{"compound": "lutetium scandium oxide (LuSc3O6)", "space_group": "C2, monoclinic", "system": "scandium vacancy, at the allowed chemical potentials that minimize its formation energy", "method": "ML-r2SCAN with HSE06 band edges", "remark": "further charges may be stable", "formation energy with Fermi level in mid gap [eV]": 1.93}